- Al alloyed with Sn (T = 850 K): ML-r²SCAN grain-boundary segregation free energy ΔG<sub>seg</sub> -0.6 eV
- C13H15NO4Zn (C2/c): ML-r²SCAN (remark: without LO-TO splitting) highest phonon wavenumber at q = 0 (without LO–TO splitting) 3269 1/cm
- monoclinic BaCuIrO5 (C2/c): ML-r2SCAN+U effective mass (holes) 2.6 m_0
- C15H20O2 (Cc): ML-r2SCAN+rVV10 effective mass of electrons 8 m_0
- ScWN<sub>3</sub> (#15): ML-r²SCAN high-frequency dielectric constant 7.4
- ZnSiO3 (Cc): ML-r²SCAN electronic dielectric permittivity ε<sub>el</sub> (r2SCAN meta-GGA) 2.7
- amorphous Sb94Ta6 oxynitride with 18% N: an ML model of a learned potential dens. 5.2 g cm⁻³
- MgAgAu (Imm2): ML-r²SCAN ω<sub>p</sub> 7.8 eV
- B-type pentoxide-structured Nb<sub>2</sub>O<sub>5</sub>(100) with a CuPd(110) overlayer: ML-r2SCAN+rVV10 (remark: this method failed a lab check) work of separation 1.1 J/m²
- C5H5V2NaO4 (P-1): ML-r2SCAN+rVV10 (remark: without LO-TO splitting) highest phonon wavenumber at q = 0 (without LO–TO splitting) 3097 1/cm
- CdYCuTe<sub>2</sub>Se (#63), neutral missing Te atom, Te-rich: ML-r2SCAN+rVV10 ΔE<sub>f</sub> 2.5 eV
- molybdenum dichloride dioxide (#36), O vacancy (v<sub>O</sub>) diffusion, ion charge: -2, path: the easiest: ML-r2SCAN on a learned potential's paths migration barrier 0.8 eV
- In<sub>2</sub>SbTe<sub>3</sub>Se<sub>9</sub> (#81), (101)-oriented surface: ML-r2SCAN+rVV10 E<sub>surf</sub> 0.3 J/m²
- LiTlO (C2/m), (31-1) surface: ML-r²SCAN E<sub>surf</sub> 0.2 J/m²
- Sr<sub>2</sub>GeS<sub>4</sub> (#62), (101)-oriented surface, from the bulk band edges: ML-HSE ionization potential 6.0 eV
- thallium antimony sulfide (#2): ML-r2SCAN+rVV10 effective mass (holes) 0.7 m_0